Estimates for ideal, clean interfaces

estimated r2SCAN+rVV10 run on cubic LaCd (110)/cubic Laves phase LuIr2 (100) finished: work of separation W_sep = 3.17 J/m^2
estimated r2SCAN+rVV10 run on Cmce CoGe2(110) on P-42m AgIn5Se8(001) (remark: this method failed a lab check: work of separation) finished: work of separation W_sep = 1.12 J/m^2
estimated r2SCAN+rVV10 run on Re (0001)/ZrSiO4 (100) interface (remark: this method failed a lab check: a work of adhesion's change between two substrates) finished: work of separation W_sep = 1.03 J/m^2
estimated r2SCAN+rVV10 run on hexagonal MoP (10-11)/cubic RhSi (100) finished: work of separation W_sep = 3.05 J/m^2
estimated r2SCAN+rVV10 run on Pmmn Cu3Ge(100) on Pnma NiSi(001) finished: work of separation W_sep = 2.52 J/m^2
estimated r2SCAN+rVV10 run on orthorhombic Ru2Si (001)/orthorhombic ZrPtGe (001) finished: work of separation W_sep = 3.82 J/m^2
estimated r2SCAN+rVV10 run on orthorhombic ZnSb (010)/tetragonal CuGaS2 (103) finished: work of separation W_sep = 0.9 J/m^2
estimated r2SCAN+rVV10 run on hexagonal Ru (10-11)/rhombohedral Ge4As2Te7 (0001) (remark: this method failed a lab check: work of separation) finished: work of separation W_sep = 2.09 J/m^2
estimated r2SCAN+rVV10 run on orthorhombic CoB (001)/bct In (110) finished: work of separation W_sep = 2.56 J/m^2
estimated r2SCAN+rVV10 run on Fm-3m ZrN(100) on I4/mmm WSi2(001) finished: work of separation W_sep = 3.15 J/m^2
estimated r2SCAN+rVV10 run on Pm-3m TmIn3(110) on P4/nmm Ta2Se(001) finished: work of separation W_sep = 0.87 J/m^2
estimated r2SCAN+rVV10 run on orthorhombic MoP2 (010)/rhombohedral TlBiTe2 (10-14) (remark: this method failed a lab check: work of separation) finished: work of separation W_sep = 0.63 J/m^2
estimated r2SCAN+rVV10 run on tetragonal Ti5Te4 (100)/trigonal BaMg2As2 (0001) (remark: this method failed a lab check: work of separation) finished: work of separation W_sep = 0.38 J/m^2
estimated r2SCAN+rVV10 run on hexagonal YB2 (11-20)/cubic CoAl (110) finished: work of separation W_sep = 2.86 J/m^2
estimated r2SCAN+rVV10 run on P-3m1 SiTe2(01-11) on I41/amd Sn(100) finished: work of separation W_sep = 0.56 J/m^2
estimated r2SCAN+rVV10 run on Pca21 HfO2(100) on Pbcn BiVO4(010) finished: work of separation W_sep = 1.79 J/m^2
estimated r2SCAN+rVV10 run on CrB-type TaB (111)/hexagonal WC (10-10) finished: work of separation W_sep = 4.84 J/m^2
estimated r2SCAN+rVV10 run on bct In (001)/α-GaF3 (10-14) (remark: this method failed a lab check: work of separation) finished: work of separation W_sep = 0.51 J/m^2
estimated r2SCAN+rVV10 run on Pm-3m ScAl3(111) on Fm-3m VH2(111) finished: work of separation W_sep = 2.41 J/m^2
estimated r2SCAN+rVV10 run on tetragonal CoSn2 (100)/hexagonal LaZn5 (0001) finished: work of separation W_sep = 1.96 J/m^2
estimated r2SCAN+rVV10 run on Pb (111)/Ca-terminated CaTiO3 (010) interface (remark: this method failed a lab check: a work of adhesion's change between two substrates) finished: work of separation W_sep = 0.45 J/m^2
estimated r2SCAN+rVV10 run on Mo (110)/YB2 (10−11) interface (remark: this method has passed no lab check, and failed one on pairs that react) finished: work of separation W_sep = 3.45 J/m^2
estimated r2SCAN+rVV10 run on cubic Li2Te (111)/PbFCl-type LaSF (001) finished: work of separation W_sep = 0.5 J/m^2
estimated r2SCAN+rVV10 run on tetragonal Y2BiO2 (101)/cubic Ge (111) (remark: this method failed a lab check: work of separation) finished: work of separation W_sep = 1.36 J/m^2
estimated r2SCAN+rVV10 run on cementite-type Cr3C (010)/hexagonal ZnO (10-10) (remark: this method failed a lab check: work of separation) finished: work of separation W_sep = 2.91 J/m^2
estimated r2SCAN+rVV10 run on Pnma PdGe(011) on P63/mmc NbSe2(0001) finished: work of separation W_sep = 1.01 J/m^2
estimated r2SCAN+rVV10 run on γ-Ni (100)/hexagonal YSi2 (11-20) finished: work of separation W_sep = 3.79 J/m^2
estimated r2SCAN+rVV10 run on hexagonal CrSb (0001)/trigonal BiPO4 (0001) (remark: this method failed a lab check: work of separation) finished: work of separation W_sep = 1.73 J/m^2
estimated r2SCAN+rVV10 run on P63/mmc Er(0001) on Pnma BaCl2(001) (remark: this method failed a lab check: work of separation) finished: work of separation W_sep = 0.71 J/m^2
estimated r2SCAN+rVV10 run on Ibam SiSe2(010) on P213 ZrOS(100) finished: work of separation W_sep = 0.69 J/m^2
estimated r2SCAN+rVV10 run on body-centered cubic Ra (110)/trigonal SiO2 (10-10) (remark: this method failed a lab check: work of separation) finished: work of separation W_sep = 2.6 J/m^2
estimated r2SCAN+rVV10 run on rutile-type IrO2 (100)/cubic ZnTe (110) (remark: this method failed a lab check: work of separation) finished: work of separation W_sep = 1.42 J/m^2